Machine-learning estimates, not calculations

Compound; Symmetry; System; Method; Migration barrier [eV]
SiGe; F-43m; vanadium migration by the interstitial mechanism, ordered zinc-blende, charge +1; estimated DFT-r2SCAN; 1.11